1. Y2TaSnSb2Ir3 (F-43m): ML-r2SCAN+rVV10 predicted direct band gap with SOC 1.0 eV
2. SbSBr (Pnma): ML-r2SCAN+rVV10 valence-band separation Ev1 − Ev2 0.01 eV